Output of a DFT surrogate for real and hypothetical materials:

[ML-DFT (r2SCAN)] HfZr3Zn4 (P4/mmm): bulk modulus (K) = 117 GPa